Values estimated by a neural network for known or invented materials (not calculations).

We ran ML-r2SCAN+rVV10 with HSE06 band edges on the NiSi₂(110)/monolayer α-In₂Se₃ (octahedral In down) contact (remark: this method failed a lab check) and found that its φ_Bn is -0.37 eV.